Task: estimate the ML-r2SCAN+rVV10 result for the (010) surface of In2SiS5 (P1).
Answer: predicted gap at face 1.92 eV